Co₂FeSi₃ (space group Pnma), (1 0 0) surface plane | ML-r2SCAN meta-GGA | work function Φ: 4.75 eV